# Estimates from a network trained on simulations for known or invented materials

1. β-Ga<sub>2</sub>O<sub>3</sub>/β-(Al<sub>x</sub>Ga<sub>1−x</sub>)<sub>2</sub>O<sub>3</sub> (x = 0.625), strained to β-Ga<sub>2</sub>O<sub>3</sub> (−201): an ML model of a dielectric-dependent hybrid with spin–orbit coupling (remark: this method failed a lab check) hole barrier from β-Ga<sub>2</sub>O<sub>3</sub> into β-Al<sub>1.25</sub>Ga<sub>0.75</sub>O<sub>3</sub> 0.3 eV
2. monoclinic lithium cadmium silver fluoride Li<sub>3</sub>Cd<sub>4</sub>Ag<sub>3</sub>F<sub>14</sub> (C2): ML-r2SCAN+U and HSE06 static dielectric constant 9
3. trigonal strontium zinc radium fluoride SrZnRaF<sub>6</sub> (P-31c): ML-r2SCAN+U and HSE06 static dielectric constant 9
4. tetragonal praseodymium nickel boride PrNi<sub>5</sub>B<sub>2</sub> (I4mm): ML-DFT (r2SCAN) plasma frequency 3.2 eV
5. Co3Ru on amorphous HfO2 with 7 O/nm² between them: ML-DFT (r2SCAN) (remark: a learned potential made the glass; this method failed a lab check) eWF 5.3 eV
6. 42Y<sub>2</sub>O<sub>3</sub>–40P<sub>2</sub>O<sub>5</sub>–18B<sub>2</sub>O<sub>3</sub> glass (mol%): ML-r2SCAN with HSE06's shift (remark: a learned potential made the glass; this method failed a lab check) estimated Tauc-plot optical bandgap 6.8 eV
7. orthorhombic cadmium calcium oxide Cd<sub>2</sub>CaO<sub>3</sub> (Imm2), O self-interstitial (O<sub>i</sub>): ML-hybrid DFT (HSE06) (remark: further charges may be stable) (+/0) defect level above the top of the valence band 0.6 eV
8. tetragonal barium hafnium tin oxide Ba<sub>2</sub>HfSnO<sub>6</sub> (P4/mmm): ML-hybrid DFT (HSE06) estimated E<sub>gap</sub> 3.9 eV
9. hexagonal manganese vanadium oxide Mn<sub>2</sub>V<sub>3</sub>O<sub>8</sub> (P6<sub>3</sub>mc): ML-r2SCAN+rVV10 hole effective mass m<sub>h</sub>* 8 m_e
10. Te<sub>17</sub>Ge<sub>16</sub>Se<sub>67</sub> glass: an ML model of a learned potential mass density ρ<sub>m</sub> 4.3 g/cm³
11. orthorhombic Mn-Ir-Rh compound MnIr<sub>14</sub>Rh (Cmmm): ML-DFT (r2SCAN) ΔE<sub>f</sub> -0.1 eV per atom
12. Ga in hcp Co at 600 K: ML-DFT (r2SCAN) ΔG<sub>seg</sub> at grain boundaries -0.2 eV
13. CaAcAlCrO6 (R3m): ML-hybrid DFT (HSE06) estimated E<sub>gap</sub> 2.1 eV
14. 77.3HfO<sub>2</sub>–12.9Nb<sub>2</sub>O<sub>5</sub>–9.8Al<sub>2</sub>O<sub>3</sub> glass (mol%): ML-r2SCAN+rVV10 (remark: a learned potential made the glass) material density 7.6 g/cm³
15. orthorhombic molybdenum silicide Mo<sub>2</sub>Si (Pnnm): ML-DFT (r2SCAN) electron-phonon resistivity at 300 K 35 μΩ cm
16. tetragonal GaNbTeO<sub>6</sub> (I4<sub>1</sub>22), single Ga ↔ Te site swap, charge: 0: ML-DFT (r2SCAN) formation energy of a close antisite pair 2.1 eV
17. orthorhombic Ba-Ag compound Ba<sub>3</sub>Ag<sub>5</sub> (Cmcm), (100) face: ML-DFT (r2SCAN) electron work function 2.6 eV
18. amorphous In18Te82: ML-r2SCAN+rVV10 (remark: a learned potential made the glass) material density 5.8 g/cm³
19. P2/c InTaO4(010) on I-43d Bi4Si3O12(100): ML-r2SCAN+rVV10 with HSE06 band edges hole barrier from InTaO<sub>4</sub> into Bi<sub>4</sub>Si<sub>3</sub>O<sub>12</sub> -0.5 eV
20. Ga7Sn6 (R-3m), (01-12) surface: ML-DFT (r2SCAN) DFT-r2SCAN adsorption energy of atomic hydrogen 0.2 eV
21. TiFe6Sn2S10O5 (P-1), (001) surface: ML-r2SCAN+U γ<sub>surf</sub> 0.3 J m-2
22. La<sub>0.53</sub>Y<sub>0.47</sub>O<sub>1.147</sub>N<sub>0.235</sub> glass: ML-DFT (r2SCAN) (remark: a learned potential made the glass) static relative permittivity ε<sub>r</sub> 24
23. Fr3Bi5Cu2O10 (Pnnm): ML-r2SCAN+rVV10 ΔE<sub>f</sub> -1.3 eV per atom
24. IrGa on c-BN(001): ML-DFT (r2SCAN) interface energy 4.0 J m-2